Machine-learning estimates, not calculations

[ML-predicted r2SCAN+rVV10] P4/mmm TiAl(110) on P42/mnm MgTa2O6(100) (remark: this method failed a lab check: work of separation): ideal work of separation (W_sep) = 1.5 J m⁻²